Machine-learning estimates, not calculations

crystal  theory  remark  work of separation (WoS) [J/m2]
I-4 Ni3P(110) on Pm-3m Mg3NF3(100)  surrogate r²SCAN+rVV10  this method failed a lab check: work of separation  1.44
PdGa(100) [P2₁3] on a Sr₃GeO(010) [Pnma] substrate  surrogate r²SCAN+rVV10  this method failed a lab check: work of separation  1.53
Im-3m Mo(110) on I41md TaAs(001)  surrogate r²SCAN+rVV10  -  5.05
Pm-3m Ni3Ge(110) on Fd-3m ZnRh2O4(110)  surrogate r²SCAN+rVV10  this method failed a lab check: work of separation  3.19
LaMg₂(111) [Fd3̄m] on a neodymium(0001) [P6₃/mmc] substrate  surrogate r²SCAN+rVV10  -  1.71
Y₂BiO₂(101) [I4/mmm] on a magnesium titanate (011̄2) [R3̄] substrate  surrogate r²SCAN+rVV10  this method failed a lab check: work of separation  1.41
Sr₃GaN₃(0001) [P6₃/m] on a ceria(111) [Fm3̄m] substrate  surrogate r²SCAN+rVV10  -  1.11
Fd-3m LuRh2(111) on P-1 CaGe2O5(010)  surrogate r²SCAN+rVV10  this method failed a lab check: work of separation  1.81
titanium nitride (100) [Fm3̄m] on an indium nitride (0001)B [P6₃mc] substrate  surrogate r²SCAN+rVV10  this method failed a lab check: work of separation  2.57
pentamolybdenum trisilicide (110) [I4/mcm] on a chromium monoboride (111) [Cmcm] substrate  surrogate r²SCAN+rVV10  -  4.71
Pd₄Se(001) [P4̄2₁c] on a LaRh(010) [Cmcm] substrate  surrogate r²SCAN+rVV10  -  3.11
ZrRh₃(111) [Pm3̄m] on a Sr₂Ru₃O₁₀(100) [C2/m] substrate  surrogate r²SCAN+rVV10  -  2.65
TiRe(100) [Pm3̄m] on a BaPdS₂(110) [Cmcm] substrate  surrogate r²SCAN+rVV10  this method failed a lab check: work of separation  3.29
tungsten carbide (101̄0) [P6̄m2] on a neodymium diselenide (100) [P2₁/c] substrate  surrogate r²SCAN+rVV10  this method failed a lab check: work of separation  1.53
Fd-3m LaNi2(110) on R-3 ZnTiO3(10-14)  surrogate r²SCAN+rVV10  this method failed a lab check: work of separation  2.11
Pd₂Ge(112̄1) [P6̄2m] on a V₂GaC(0001) [P6₃/mmc] substrate  surrogate r²SCAN+rVV10  -  4.3
lanthanum monoselenide (100) [Fm3̄m] on a cadmium silicon arsenide (101) [I4̄2d] substrate  surrogate r²SCAN+rVV10  this method failed a lab check: work of separation  0.97
Pm-3n Mo3Ge(100) on I41/a HfGeO4(001)  surrogate r²SCAN+rVV10  this method failed a lab check: work of separation  1.84
LuMg(111) [Pm3̄m] on a germanium selenide (100) [Pnma] substrate  surrogate r²SCAN+rVV10  this method failed a lab check: work of separation  2.65
hafnium dodecaboride (111) [Fm3̄m] on a neodymium nitride (100) [Fm3̄m] substrate  surrogate r²SCAN+rVV10  this method failed a lab check: work of separation  2.46
indium monotelluride (110) [Fm3̄m] on a titanium dioxide (101) [I4₁/amd] substrate  surrogate r²SCAN+rVV10  this method failed a lab check: work of separation  0.43
thulium(101̄1) [P6₃/mmc] on a nickel carbide (011̄2) [R3̄c] substrate  surrogate r²SCAN+rVV10  -  4.27
Hf₂N₂S(011̄1) [P3̄m1] on a cadmium sulfide (112̄0) [P6₃mc] substrate  surrogate r²SCAN+rVV10  -  0.44
BaPd(010) [Cmcm] on a LuPd(110) [Pm3̄m] substrate  surrogate r²SCAN+rVV10  -  1.48